Estimated by a model fitted to DFT

Task: estimate the estimated r2SCAN+rVV10 result for Fm-3m NiSi2(111) on Cmcm ScSi(010).
Answer: work of separation 2.12 J m-2

Task: estimate the estimated r2SCAN+rVV10 result for tetragonal FeNi(100) with a rhombohedral trinickel diselenide (01-12) overlayer.
Answer: work of separation 2.6 J m-2

Task: estimate the estimated r2SCAN+rVV10 result for F-43m InAs(111)A on R-3m Al4C3(0001).
Answer: work of separation 0.43 J m-2

Q: What does estimated r2SCAN+rVV10 give for palmierite-type strontium orthovanadate (01-12) with a rhombohedral RbLaSe2(11-20) overlayer?
A: The work of separation is 0.8 J m-2.

Q: What does estimated r2SCAN+rVV10 give for cubic scandium trialuminide (100) with a hexagonal chromium aluminum carbide (0001) overlayer?
A: The work of separation is 4.43 J m-2.

Q: What does estimated r2SCAN+rVV10 give for cubic barium oxide (100) with a hexagonal PtSn(10-10) overlayer (remark: this method failed a lab check: work of separation)?
A: The work of separation is 0.84 J m-2.

Q: What does estimated r2SCAN+rVV10 give for cubic rubidium telluride (111) with a cubic MgAu(100) overlayer (remark: this method failed a lab check: work of separation)?
A: The work of separation is 0.5 J m-2.

Q: What does estimated r2SCAN+rVV10 give for Fd-3m LiGa(111) on Fm-3m Ag(111)?
A: The work of separation is 1.26 J m-2.

Task: estimate the estimated r2SCAN+rVV10 result for cubic ScPtSb(110) with a tetragonal copper indium sulfide (110) overlayer.
Answer: work of separation 1.29 J m-2

Q: What does estimated r2SCAN+rVV10 give for silicon carbide (110) [F-43m] with a hexagonal YGa2(0001) overlayer (remark: this method failed a lab check: work of separation)?
A: The work of separation is 2.93 J m-2.

Task: estimate the estimated r2SCAN+rVV10 result for iron(110)/tungsten disilicide (110) (remark: this method has passed no lab check, and failed one on pairs that react).
Answer: work of separation 4.62 J m-2

Q: What does estimated r2SCAN+rVV10 give for P-3m1 NiTe2(0001) on I41/amd LuVO4(100) (remark: this method failed a lab check: work of separation)?
A: The work of separation is 0.36 J m-2.

Task: estimate the estimated r2SCAN+rVV10 result for cobalt(0001)/lead fluoride (111) (remark: this method failed a lab check: a work of adhesion's change between two substrates).
Answer: work of separation 0.79 J m-2

Q: What does estimated r2SCAN+rVV10 give for tetragonal tungsten disilicide (001) with a hexagonal niobium diboride (11-20) overlayer?
A: The work of separation is 3.64 J m-2.

Q: What does estimated r2SCAN+rVV10 give for γ′-Cu3Al(021) with a tetragonal Hf3Si2(111) overlayer?
A: The work of separation is 3.15 J m-2.

Task: estimate the estimated r2SCAN+rVV10 result for trigonal aluminum phosphate (0001) with a cubic iridium(111) overlayer (remark: this method failed a lab check: work of separation).
Answer: work of separation 1.43 J m-2

Task: estimate the estimated r2SCAN+rVV10 result for tetragonal Sr2Nb5O9(001) with a tetragonal dititanium nitride (210) overlayer.
Answer: work of separation 2.47 J m-2

Task: estimate the estimated r2SCAN+rVV10 result for P63/mmc RhTe(10-10) on P4132 Nb3Al2C(110).
Answer: work of separation 2.8 J m-2

Q: What does estimated r2SCAN+rVV10 give for Fm-3m ScSe(100) on Pnma AlO2H(100) (remark: this method failed a lab check: work of separation)?
A: The work of separation is 0.35 J m-2.

Task: estimate the estimated r2SCAN+rVV10 result for Pm-3m LaPb3(110) on Fd-3m Fe3O4(110).
Answer: work of separation 1.65 J m-2

Task: estimate the estimated r2SCAN+rVV10 result for P-62m Pd2Si(10-10) on P42/nmc ZrO2(101) (remark: this method failed a lab check: work of separation).
Answer: work of separation 1.48 J m-2

Q: What does estimated r2SCAN+rVV10 give for cubic barium stannate (110) with a cubic LaPd3(110) overlayer (remark: this method failed a lab check: work of separation)?
A: The work of separation is 2.51 J m-2.

Q: What does estimated r2SCAN+rVV10 give for P42/mnm CrO2(100) on P6/mmm TiB2(10-12)?
A: The work of separation is 3.96 J m-2.

Q: What does estimated r2SCAN+rVV10 give for Fm-3m Al(111) on C2/m TaSb2(10-1)?
A: The work of separation is 1.03 J m-2.